Calculated results with some random noise added

[approximate HSE06] β-Si3N4, single N vacancy in the first coordination shell of Hf on the Si sublattice: location of ε(-2/-3) above the valence band edge = 5.6 eV
[approximate HSE06] diamond cubic Si in Fd-3m, complex of carbon in place of one silicon atom and sulfur in place of one silicon atom: ε(+1/0) referenced to the valence band edge = 0.53 eV